Machine-learning estimates, not calculations

- monoclinic ZrO2 [P21/c], Ca on Zr's site next to interstitial N: ML-HSE06 (remark: shallow levels aren't counted) (0/1-) charge transition level above the VBM 2.45 eV
- polar orthorhombic hafnium(IV) oxide [#29], nearest-neighbor Si$_\text{Hf}$–S$_\text{O}$ pair: estimated HSE06 (remark: shallow levels aren't counted) (2+/0) charge transition level above the VBM 2.21 eV
- elemental silicon-I, defect pair of interstitial vanadium and interstitial chromium: ML-HSE06 E$_{bind}$ (neutral defects, isolated defects minus complex) 1.11 eV
- wurtzite GaN [P63mc], S on N's site next to interstitial F: surrogate HSE06 (remark: shallow levels aren't counted) (2+/0) charge transition level above the VBM 0.26 eV
- 4H-carborundum, nearest-neighbor N$_\text{i}$–Sc$_\text{Si}$ pair: ML-predicted HSE06 E$_{bind}$ ((Sc$_\text{Si}$-N$_\text{i}$)$^{2+}$ formed from Sc$_\text{Si}^{0}$ + N$_\text{i}^{2+}$, isolated defects minus complex) 1.35 eV
- diamond (carbon), nearest-neighbor Ti$_\text{C}$–Sb$_\text{C}$ pair: ML-HSE06 E$_{bind}$ (E$_F$ at the CBM, isolated defects minus complex) 1.66 eV